Values estimated by a neural network for real and hypothetical materials

With ML-r2SCAN+rVV10 with HSE06 band edges, we obtain for an Immm LiC (101)/F-43m AlSb (110) stack an Ev(LiC) - Ev(AlSb) of -3.3 eV.